Estimates for ideal, clean interfaces

compound	method	remark	work of separation W_sep [J/m2]
diniobium carbide (201) (Pnma) on top of SrCaGe (100) (Pnma)	surrogate r2SCAN+rVV10	this method failed a lab check: work of separation	1.59
Ru2B3 (10-12) (P63/mmc) on top of lanthanum copper oxysulfide (001) (P4/nmm)	surrogate r2SCAN+rVV10	this method failed a lab check: work of separation	2.4